Approximate values from a learned model (not calculations).

formula & symmetry & method & ionisation energy [eV] \\
\hline
SrTa2AlInN6(11-20) surface & P3m1 & ML-r2SCAN+rVV10 & 4.43 \\
zinc silicofluoride(11-20) surface & R-3 & ML-r2SCAN+U+rVV10 & 10.27 \\
Ag(NH3)I(010) surface & P21/m & ML-r2SCAN & 5.63 \\
scheelite-type sodium perrhenate(101) surface & - & ML-r2SCAN & 7.42 \\
Pa3Nb2V4B9O36(10-1) surface & C2 & ML-r2SCAN & 7.59 \\
SrPbTi2S6(012) surface & P21/m & ML-r2SCAN & 5.53 \\
potassium ferrite(102) surface & Pbca & ML-r2SCAN & 3.25 \\
BaCdSiO4(20-21) surface & P63 & ML-r2SCAN+rVV10 & 5.37 \\